Mg-Si-K-O glass (cation ratio Mg:Si:K = 61:32:7)
functional: ML-r2SCAN+rVV10
remark: a learned potential made the glass
formation energy: -2.96 eV per atom

amorphous Mg75Cu25 oxynitride with 65% N
functional: ML-r2SCAN with HSE06's shift
remark: a learned potential made the glass; this method failed a lab check
predicted Tauc gap energy ET: 2.44 eV

MgB-terminated MgB2(10−14) with a Cd(0001) overlayer
functional: ML-r2SCAN+rVV10
remark: this method failed a lab check
work of separation W_sep: 1.32 J m⁻²

hexagonal NiSb(0001)/monoclinic V2O5(001)
functional: ML-r2SCAN+rVV10 with HSE06 band edges
remark: this method failed a lab check
Schottky barrier Φn: 0.30 eV

Ti5In3N (space group P63/mcm, #193), (11-22) surface plane
functional: ML-r2SCAN meta-GGA
surface energy: 1.54 J m⁻²

crystalline W3VN4 on amorphous SiO2
functional: ML-r2SCAN meta-GGA
remark: a learned potential made the glass
unrelaxed work of adhesion: 0.59 J m⁻²

MgSe/GaSb on InP(001)
functional: ML-HSE06+SOC
remark: this method failed a lab check
valence-band edge of MgSe above that of GaSb: -2.49 eV

ScIrS3 (space group R-3, #148)
functional: ML-r2SCAN+rVV10
predicted bandgap energy: 1.07 eV